Predictions of a model fitted to DFT for real and hypothetical materials (not calculations).

Formula	Symmetry	System	Method	Remark	Result
Ni7Ga2O10	Cm	-	ML-PBEsol+U	-	ε_inf 5.34
CsCuP2S6	#140	-	ML-r²SCAN	-	ΔHf -0.54 eV per atom
cadmium in hexagonal close-packed cobalt at 850 K	-	-	ML-r²SCAN	-	ΔG_seg (bulk → GB) -0.58 eV
cubic ZnS (110)/GeO2 (01-11) (P3221) interface	-	-	ML-r2SCAN+rVV10	this method failed a lab check	work of separation 0.82 J/m2
a-NbLaAlOx (Nb:La:Al = 42:35:23)	-	-	ML-r2SCAN with HSE06's shift	a learned potential made the glass; this method failed a lab check	estimated optical band gap (Tauc) 4.60 eV
RuOs2	#63	-	ML-r²SCAN	-	shear modulus μ 249 GPa
Rb2LaGdO4	P-3m1	(10-12) surface, from the bulk band edges	ML-r²SCAN	-	VBM depth below vacuum 3.64 eV
interface between TiN (001) and SnO2-terminated BaSnO3 (001)	-	-	ML-r2SCAN+rVV10	this method failed a lab check	work of separation 2.03 J/m2